Estimates for ideal, clean interfaces

Within ML-r2SCAN+rVV10, Fd-3m ZrW2(111) on P4/mmm CoPt(100) is found to have an interfacial work of separation of 5.3 J/m^2. Fe₂B(001) on a TmIn₃(100) substrate was studied in ML-r2SCAN+rVV10, where its interfacial work of separation equals 3.1 J/m^2.